Task: estimate the ML-r2SCAN result for SrIn2O4 (space group Pnma) (remark: without LO-TO splitting).
Answer: highest phonon wavenumber at q = 0 (without LO–TO splitting) 607 1/cm

Q: What does ML-r2SCAN give for Ba6PtAu2S (space group R3) (remark: without LO-TO splitting)?
A: The highest phonon wavenumber at q = 0 (without LO–TO splitting) is 148 1/cm.

Task: estimate the ML-r2SCAN result for monoclinic Eu₃Nd₂La₆B₉O₃₀ (space group C2/c) (remark: without LO-TO splitting).
Answer: highest phonon wavenumber at q = 0 (without LO–TO splitting) 1313 1/cm

Task: estimate the ML-r2SCAN result for orthorhombic MgEr₃O (space group Cmc2₁) (remark: without LO-TO splitting).
Answer: highest phonon wavenumber at q = 0 (without LO–TO splitting) 384 1/cm